Estimated by a model fitted to DFT

ML-HSE06 gives the Si interstitial, q = +4 in CaF2 (fluorite-type) a rate-limiting migration barrier of 2.46 eV. ML-predicted HSE06 predicts that Li on the Ti sublattice as a nearest neighbour of an extra Li atom between lattice sites in anatase (TiO2) has an association energy for Li_Ti(-1) + Li_i(+1) → Li_Ti–Li_i(0) of 0.61 eV. surrogate HSE06 predicts that an As atom occupying a Ga site paired with a W_Ga substitution in zinc-blende GaSb (remark: shallow levels aren't counted) has a (+1/0) level measured from the valence band maximum of 0.53 eV. ML-HSE06 predicts that the Se_O-Zr_Hf pair in monoclinic HfO2 (remark: shallow levels aren't counted) has a transition level above valence band (0/-1) of 5.34 eV. ML-estimated HSE06 gives the nearest-neighbour pair of one Se atom in place of a host Si atom and N substituting for Si in 3C-SiC (remark: shallow levels aren't counted) a transition level for +1/0 relative to the VBM of 2.06 eV. surrogate HSE06 predicts that a single Cd atom replacing W directly beside Ti substituting for W in 2H-WSe2 has a charge-neutral pair binding energy of 0.51 eV. ML-HSE06 predicts that the Cd_Sn-Ta_Sn complex in rutile SnO2 has an association energy for Cd_Sn(-1) + Ta_Sn(+1) → Cd_Sn–Ta_Sn(0) of 1.01 eV. estimated HSE06 gives migration of interstitial S in Al2O3 in R-3c (corundum, charge 0) a migration barrier of 1.53 eV. estimated HSE06 predicts that a nearest-neighbor pair of interstitial manganese and silver on the silicon site in diamond cubic Si in Fd-3m (remark: shallow levels aren't counted) has a ε(+1/0) − E_V of 0.33 eV. surrogate HSE06 predicts that a nearest-neighbor pair of Sn in place of one Ga atom and a Se atom occupying an O site in β-Ga2O3 (remark: shallow levels aren't counted) has a ε(+3/+1) referenced to the valence band edge of 0.99 eV. ML-estimated r2SCAN gives the +1 state of the Ta interstitial in GaAs in F-43m (zinc-blende) a migration energy of 1.57 eV. ML-predicted HSE06 predicts that Ta_i^+1 in HfZrO4 in Pc (ordered ferroelectric) has an activation energy for migration of 2.19 eV. ML-HSE06 predicts that a complex of Hf substituting for In and an extra Fe atom between lattice sites at nearest-neighbour separation in bixbyite In2O3 (remark: shallow levels aren't counted) has a location of ε(+2/+1) above the valence band edge of 2.14 eV. ML-predicted HSE06 gives Ti substituting for Zr next to a Be interstitial in monoclinic ZrO2 (remark: shallow levels aren't counted) a +3/+2 level, VBM-referenced of 0.13 eV. estimated HSE06 predicts that a nearest-neighbor pair of substitutional Nb on the Ga sublattice and C substituting for Ga in wurtzite GaN in P63mc (remark: shallow levels aren't counted) has an energy of the +1/0 transition above the valence band top of 3 eV. estimated HSE06 predicts that Cl on N's site next to Si on Al's site in 2H-AlN has a pair binding energy for a Fermi level at the conduction band's bottom of 1.58 eV. ML-HSE06 predicts that the Sn_C-O_i complex in C in Fd-3m has an energy lowering upon pairing, Sn_C(0) + O_i(0) + h⁺ → Sn_C–O_i(+1) of 1.04 eV. estimated HSE06 gives Ta on interstitial sites in the +1 charge state in ZrSiO4 (zircon-type) a migration enthalpy of 0.66 eV. ML-HSE06 predicts that F substituting for S immediately neighbouring the Be_Mo substitutional defect in 2H-MoS2 in P63/mmc (remark: shallow levels aren't counted) has a ε(-1/-2) referenced to the valence band edge of 0.74 eV. ML-predicted HSE06 predicts that a complex of Zn substituting for Si and an extra, interstitial O atom in β-Si3N4 in P63/m has an energy gain upon Zn_Si(0) + O_i(0) → Zn_Si–O_i(0) of 0.91 eV. estimated HSE06 predicts that the La_Ge substitutional defect next to the O monovacancy in rutile GeO2 in P42/mnm (remark: shallow levels aren't counted) has a ε(+2/+1) referenced to the valence band edge of 0.23 eV. ML-estimated HSE06 predicts that a single Ag atom replacing Ge immediately neighbouring a single Ge vacancy in diamond-cubic Ge in Fd-3m (remark: shallow levels aren't counted) has a transition level above valence band (-2/-3) of 0.66 eV. ML-predicted HSE06 gives Mg on Si's site next to interstitial O in α-quartz SiO2 in P3221 (remark: shallow levels aren't counted) a ε(-1/-2) referenced to the valence band edge of 4.4 eV. ML-HSE06 gives a vanadium interstitial defect complexed with a Na interstitial defect in tetragonal stannous oxide (remark: shallow levels aren't counted) a transition level ε(+4/+3) measured down from the CBM of 0.42 eV. ML-predicted HSE06 predicts that C in interstitial configuration carrying total charge +2 in HfSiO4 in I41/amd (zircon-type) has a migration barrier of 1.66 eV. surrogate HSE06 gives the Sc_B-Cu_i pair in cubic BAs in F-43m (remark: shallow levels aren't counted) a location of ε(+1/-1) above the valence band edge of 1.71 eV. ML-predicted r2SCAN predicts that F on the Al site paired with a Al vacancy in Al in Fm-3m (fcc) has a migration enthalpy of 0.89 eV. estimated HSE06 gives an interstitial C atom adjacent to La occupying one B site in bulk hexagonal BN a binding energy (positive if they attract) (La_B(0) + C_i(-2) → La_B–C_i(-2)) of 1.89 eV. ML-HSE06 predicts that the Mn_i defect immediately neighbouring the V_In defect in zinc-blende InP has a complex binding energy for total charge -2 of 2.14 eV. ML-predicted HSE06 predicts that the Ti interstitial in charge state +1 in zinc-blende CdTe has a migration barrier of 1.06 eV.